Task: estimate the ML-r2SCAN result for InGaAs2(001) covered by Os.
Answer: interface energy 1.84 J/m²

Q: What does ML-r2SCAN give for Ir on SiGe(110)?
A: The interface energy is -0.94 J/m².

Task: estimate the ML-r2SCAN result for diamond(110) covered by Hf2Ni.
Answer: interface energy 2.91 J/m²

Q: What does ML-r2SCAN give for Ni3B on Si(111), with segregated S?
A: The interface energy is -0.03 J/m².